Estimated by a model fitted to DFT

1. cubic ZrRu(100) on an orthorhombic Cu2HgSiSe4(010) substrate: surrogate r²SCAN+rVV10 (remark: this method failed a lab check: work of separation) interface separation energy 2.54 J/m^2
2. hexagonal WC(10-11) on a hexagonal Hf(10-10) substrate: surrogate r²SCAN+rVV10 interface separation energy 4.75 J/m^2
3. cubic Al(111) on a cubic Ca3SnO(100) substrate: surrogate r²SCAN+rVV10 (remark: this method failed a lab check: work of separation) interface separation energy 1.04 J/m^2
4. cubic GaSb(110) on a monoclinic MnPS3(001) substrate: surrogate r²SCAN+rVV10 interface separation energy 0.21 J/m^2
5. hexagonal YGa2(10-11) on a tetragonal TmOI(001) substrate: surrogate r²SCAN+rVV10 (remark: this method failed a lab check: work of separation) interface separation energy 0.47 J/m^2
6. monoclinic BaBiO3(111) on a cubic CdSe(110) substrate: surrogate r²SCAN+rVV10 interface separation energy 0.83 J/m^2
7. R-3c Zr3O(0001) on Pm-3m VIr3(111): surrogate r²SCAN+rVV10 interface separation energy 5.43 J/m^2
8. trigonal PtSe2(0001) on a cubic Co(111) substrate: surrogate r²SCAN+rVV10 interface separation energy 1.68 J/m^2